A fitted model's guesses for real and hypothetical materials (not first-principles results).

Y3CuO5 in No. 12, T/K = 300 by ML-r²SCAN => κ_L (isotopically pure) 5.6 W/m·K
Ba(AsF6)2 in No. 1, N at the As position (N_As) by ML-r²SCAN+rVV10 with HSE06 band edges (remark: further charges may be stable) => transition level ε(-/0) measured from the VBM 4.76 eV
V3B4(001)/InSe(0001) (P-6m2) by ML-r²SCAN+rVV10 (remark: this method failed a lab check) => work per unit area to separate the interface into two free surfaces 1.83 J m⁻²
Mg2NCl in No. 166, T/K = 300 by ML-r²SCAN => κ_L (isotopically pure) 9.8 W/m·K